Properties predicted by machine learning for possibly hypothetical materials

When Si₀.₉₇Te₀.₀₃O₁.₂₆N₀.₄₉ glass is calculated with ML-r2SCAN+rVV10 (remark: a learned potential made the glass), the elastic modulus is 109 GPa.
When ZrO₂–Ta₂O₅–Sc₂O₃ glass (83.7 mol% ZrO₂, 14.5 mol% Ta₂O₅, 1.7 mol% Sc₂O₃) is calculated with ML-r2SCAN+rVV10 (remark: a learned potential made the glass), the elastic modulus is 128 GPa.
We ran ML-r2SCAN+rVV10 on Pt₇₀H₃₀ glass (ρ = 2.080 g/cm³) (remark: a learned potential made the glass) and found that its elastic modulus is 102 GPa.
When SnO₂–SiO₂ glass (91 mol% SnO₂, 9 mol% SiO₂) is calculated with ML-r2SCAN+rVV10 (remark: a learned potential made the glass), the elastic modulus is 119 GPa.
We ran ML-r2SCAN+rVV10 on amorphous Ge10Se43Te47 (remark: a learned potential made the glass) and found that its elastic modulus is 16.7 GPa.
When Ge₆Si₃₆Te₄₄S₁₄ glass (at.%) is calculated with ML-r2SCAN+rVV10 (remark: a learned potential made the glass), the elastic modulus is 21.2 GPa.
When glassy Co₄₃Nb₂₄Si₃₃ (at.%) is calculated with ML-DFT-r2SCAN (remark: a learned potential made the glass; the modulus is about 15% above a fully relaxed glass's), the elastic modulus is 194 GPa.
We ran ML-r2SCAN+rVV10 on W₃₅H₆₅ glass (at.%, ρ = 1.720 g/cm³) (remark: a learned potential made the glass) and found that its elastic modulus is 112 GPa.
We ran ML-r2SCAN+rVV10 on Si₀.₇₂Al₀.₂₄Ba₀.₀₄O₁.₂N₀.₄₂ glass (remark: a learned potential made the glass) and found that its elastic modulus is 114 GPa.
When ZrO₂–SiO₂–Al₂O₃ glass (62 mol% ZrO₂, 29.3 mol% SiO₂, 8.7 mol% Al₂O₃) is calculated with ML-r2SCAN+rVV10 (remark: a learned potential made the glass), the elastic modulus is 114 GPa.
When TiO₂–La₂O₃ glass (85.1 mol% TiO₂, 14.9 mol% La₂O₃) is calculated with ML-r2SCAN+rVV10 (remark: a learned potential made the glass), the elastic modulus is 108 GPa.
We ran ML-r2SCAN+rVV10 on B₂O₃–CaO–WO₃ glass (33.3 mol% B₂O₃, 42.7 mol% CaO, 24 mol% WO₃) (remark: a learned potential made the glass) and found that its elastic modulus is 50.0 GPa.